Ca2 Cu3 Ni2 O12 Pa1 [No. 225] by ML-r²SCAN+U -> Drude plasma frequency 1.4 eV
MgTi8Ga8Cu7Au8 [Pmmm] by ML-r2SCAN meta-GGA -> Drude plasma frequency 2.8 eV
Ca3 Ge2 In3 Sr2 Zn15 [No. 115] by ML-r2SCAN meta-GGA -> Drude plasma frequency 4.1 eV
Fe1 Ga2 In9 Sn4 Zn6 [No. 160] by ML-r2SCAN meta-GGA -> Drude plasma frequency 4.3 eV